ML-r2SCAN+rVV10 predicts that melt-quenched amorphous (La₂O₃)₀.₄₀₇(ZrO₂)₀.₄₅₉(Y₂O₃)₀.₀₇₄(SiO₂)₀.₀₅₉ (remark: a learned potential made the glass) has a Young's modulus of 96 GPa. ML-r2SCAN+rVV10 gives melt-quenched amorphous (SnO₂)₀.₇₀₁(Ga₂O₃)₀.₁₇₅(K₂O)₀.₁₂₃ (remark: a learned potential made the glass) a Young's modulus of 92 GPa. ML-r2SCAN+rVV10 gives melt-quenched amorphous (SrO)₀.₄₁(HfO₂)₀.₃₉(ZrO₂)₀.₂ (remark: a learned potential made the glass) a Young's modulus of 92 GPa. ML-r2SCAN+rVV10 gives amorphous Al59B35Ge6 oxide (remark: a learned potential made the glass) a Young's modulus of 110 GPa. ML-r2SCAN+rVV10 predicts that amorphous La74Sn18B8 oxynitride with 14% N (remark: a learned potential made the glass) has a Young's modulus of 79 GPa. ML-DFT (r2SCAN) gives a-Al₈₁P₁₉ (at.%) (remark: a learned potential made the glass; the modulus is about 15% above a fully relaxed glass's) a Young's modulus of 86 GPa. ML-r2SCAN+rVV10 predicts that melt-quenched amorphous (SnO₂)₀.₈₄(ZnO)₀.₁₁(HfO₂)₀.₀₅ (remark: a learned potential made the glass) has a Young's modulus of 127 GPa. ML-r2SCAN+rVV10 predicts that melt-quenched amorphous Zr₇Si₂₈C₅₂N₁₃ (at.%, 2.098 g/cm3) (remark: a learned potential made the glass) has a Young's modulus of 145 GPa. ML-r2SCAN+rVV10 predicts that amorphous Sn60In29Ga11 oxide (remark: a learned potential made the glass) has a Young's modulus of 123 GPa. ML-r2SCAN+rVV10 gives a-Hf₉₄C₆ (at.%, 2.226 g/cm3) (remark: a learned potential made the glass) a Young's modulus of 91 GPa. ML-r2SCAN+rVV10 gives amorphous Si47N39H14 at 2.139 g/cm³ (remark: a learned potential made the glass) a Young's modulus of 111 GPa. ML-DFT (r2SCAN) predicts that amorphous Fe48B38Mo14 (remark: a learned potential made the glass; the modulus is about 15% above a fully relaxed glass's) has a Young's modulus of 221 GPa. ML-r2SCAN+rVV10 predicts that amorphous Al54Si46 oxynitride with 70% N (remark: a learned potential made the glass) has a Young's modulus of 212 GPa. ML-r2SCAN+rVV10 predicts that melt-quenched amorphous (In₂O₃)₀.₆₇(Nb₂O₅)₀.₁₅₁(Al₂O₃)₀.₀₆₆(ZnO)₀.₁₁₃ (remark: a learned potential made the glass) has a Young's modulus of 105 GPa. ML-r2SCAN+rVV10 predicts that melt-quenched amorphous (Ga₂O₃)₀.₂₁₃(ZnO)₀.₃₆(SnO₂)₀.₃₀₇(In₂O₃)₀.₁₂ (remark: a learned potential made the glass) has a Young's modulus of 112 GPa. ML-r2SCAN+rVV10 predicts that melt-quenched amorphous Hf₀.₆₉Si₀.₂₃W₀.₀₈O₁.₆₄N₀.₂₉ (remark: a learned potential made the glass) has a Young's modulus of 126 GPa. ML-r2SCAN+rVV10 gives amorphous Ge25Si14Te49S12 (remark: a learned potential made the glass) a Young's modulus of 20.8 GPa. ML-r2SCAN+rVV10 gives melt-quenched amorphous (ZnO)₀.₇₁₆(In₂O₃)₀.₁₃₆(SiO₂)₀.₁₄₈ (remark: a learned potential made the glass) a Young's modulus of 93 GPa. ML-r2SCAN+rVV10 predicts that amorphous Te94Mo6 oxynitride with 12% N (remark: a learned potential made the glass) has a Young's modulus of 44.1 GPa. ML-DFT (r2SCAN) predicts that a-W₃₄Fe₃₄Ta₂B₃₀ (at.%) (remark: a learned potential made the glass; the modulus is about 15% above a fully relaxed glass's) has a Young's modulus of 238 GPa. ML-r2SCAN+rVV10 gives melt-quenched amorphous Zr₉Ge₅₃Se₂₇S₁₁ (at.%) (remark: a learned potential made the glass) a Young's modulus of 49.3 GPa. ML-DFT (r2SCAN) predicts that a-Fe₆₇Y₆Si₆P₂₁ (at.%) (remark: a learned potential made the glass; the modulus is about 15% above a fully relaxed glass's) has a Young's modulus of 138 GPa. ML-r2SCAN+rVV10 gives melt-quenched amorphous (ZrO₂)₀.₅₉(BaO)₀.₄₁ (remark: a learned potential made the glass) a Young's modulus of 74 GPa. ML-DFT (r2SCAN) predicts that amorphous Fe86Ta12Y2 (remark: a learned potential made the glass; the modulus is about 15% above a fully relaxed glass's) has a Young's modulus of 142 GPa.